Estimated by a model fitted to DFT

| Crystal | Theory | Remark | Work of separation W_sep [J m⁻²] |
|---|---|---|---|
| LiTaO₃ (112̄0) covered by AgMg (110) | estimated r2SCAN+rVV10 | this method failed a lab check: a work of adhesion's change between two substrates | 1.33 |
| orthorhombic Ag₂BaSnSe₄ (001) with a cubic ThN (100) overlayer | estimated r2SCAN+rVV10 | this method failed a lab check: work of separation | 1.59 |
| P63/mcm Y5Ge3(0001) on Pm-3m TiRu(111) | estimated r2SCAN+rVV10 | - | 3.46 |
| cubic ZnS (111)B with a hexagonal Co (0001) overlayer | estimated r2SCAN+rVV10 | this method failed a lab check: work of separation | 2.09 |
| VB (111) covered by Pt (001) | estimated r2SCAN+rVV10 | this method has passed no lab check, and failed one on pairs that react | 4.92 |
| NaCl-type KI (100) with a rhombohedral As (0001) overlayer | estimated r2SCAN+rVV10 | this method failed a lab check: work of separation | 0.22 |
| anti-K2NiF4-type Ca₄Bi₂O (001) with an ε-GaSe (0001) overlayer | estimated r2SCAN+rVV10 | - | 0.33 |
| cubic Li₂Se (111) with a TiSi₂ (001) (Fddd) overlayer | estimated r2SCAN+rVV10 | this method failed a lab check: work of separation | 0.57 |
| B2 LiTl (100) with a cubic LuRh₂ (100) overlayer | estimated r2SCAN+rVV10 | - | 2.45 |
| orthorhombic Ag₃Sn (100) with a hexagonal Ta₂AlC (0001) overlayer | estimated r2SCAN+rVV10 | - | 3.66 |
| orthorhombic Pd₇Se₄ (010) with a tetragonal Hf₃Si₂ (100) overlayer | estimated r2SCAN+rVV10 | - | 4.03 |
| orthorhombic KO (111) with a rhombohedral MgB₉N (0001) overlayer | estimated r2SCAN+rVV10 | - | 0.39 |
| bct In (001) with a L12 TmIn₃ (110) overlayer | estimated r2SCAN+rVV10 | - | 1.42 |
| hexagonal Ru (101̄1) with a hexagonal NbN (101̄0) overlayer | estimated r2SCAN+rVV10 | - | 3.13 |
| Fd-3m SrPd2(100) on Cmc21 Sr2Nb2O7(010) | estimated r2SCAN+rVV10 | this method failed a lab check: work of separation | 1 |
| ZnAl₂O₄ (001) covered by CoAl (110) | estimated r2SCAN+rVV10 | this method failed a lab check: a work of adhesion's change between two substrates | 1.28 |
| body-centered cubic Li (110) with a FeSi-type PdGa (100) overlayer | estimated r2SCAN+rVV10 | - | 1.97 |
| Zr-terminated CaZrO₃ (010) covered by Cu (001) | estimated r2SCAN+rVV10 | this method failed a lab check: a work of adhesion's change between two substrates | 1.28 |
| trigonal MgCl₂ (0001) with a palmierite-type Ba₃P₂O₈ (0001) overlayer | estimated r2SCAN+rVV10 | - | 0.23 |
| B1 CdO (100) with a C49 HfGe₂ (010) overlayer | estimated r2SCAN+rVV10 | this method failed a lab check: work of separation | 2.56 |
| monoclinic ZnSiO₃ (110) with a trigonal CdAs₂O₆ (101̄0) overlayer | estimated r2SCAN+rVV10 | - | 0.9 |
| rhombohedral RbHoSe₂ (0001) with a face-centered cubic Au (110) overlayer | estimated r2SCAN+rVV10 | this method failed a lab check: work of separation | 0.43 |
| hexagonal MnTe (101̄0) with a TiO₂ (110) (P4₂/mnm) overlayer | estimated r2SCAN+rVV10 | - | 0.73 |
| Pm-3m ZrRh3(100) on Fd-3m TiW(100) [bcc (100)] | estimated r2SCAN+rVV10 | - | 5.69 |
| half-Heusler DyNiSb (110) with an orthorhombic Pd₃S (110) overlayer | estimated r2SCAN+rVV10 | this method failed a lab check: work of separation | 2.91 |
| orthorhombic SrCO₃ (101) with an orthorhombic AlInN₂ (010) [wurtzite (10-10)] overlayer | estimated r2SCAN+rVV10 | - | 0.83 |
| orthorhombic SrBi₂Ta₂O₉ (100) with a monoclinic Al₂O₃ (100) overlayer | estimated r2SCAN+rVV10 | - | 0.84 |
| cubic antiperovskite K₃OI (100) with a tetragonal WO₃ (001) overlayer | estimated r2SCAN+rVV10 | - | 2.15 |
| Pnma ScAlO3(001) on F-43m InP(110) | estimated r2SCAN+rVV10 | - | 0.71 |
| tetragonal Ba₂CaWO₆ (112) with a cubic V₃Sb (110) overlayer | estimated r2SCAN+rVV10 | this method failed a lab check: work of separation | 2.5 |
| orthorhombic TlAgTe (001) with a SiO₂ (101) (I4̄2d) overlayer | estimated r2SCAN+rVV10 | - | 1.78 |
| hexagonal WS₂ (0001) with an orthorhombic MoO₃ (100) overlayer | estimated r2SCAN+rVV10 | - | 0.25 |